Using Ag3.32Cd6Sn3.68S16? Its ML-estimated energy gap is 1.7 electron-volts. Using FeRh0.3Mn1.7VO6? Its ML-estimated relative permittivity is 14.5. Using ZnSrSiS4? Its ML-estimated energy gap is 4.0 electron-volts. Using Pd0.96Au0.04? Its ML-estimated elastic stiffness constant C11 is 255 GPa. Using InBr2? Its ML-estimated Debye θ is 108 kelvin. Using Tl4GeTe3? Its ML-estimated energy gap is 0.50 electron-volts. Using SrCu2? Its ML-estimated energy of formation is -0.10 eV/atom. Using Na2Mg4.9Co0.1P4O16? Its ML-estimated energy gap is 6.0 electron-volts.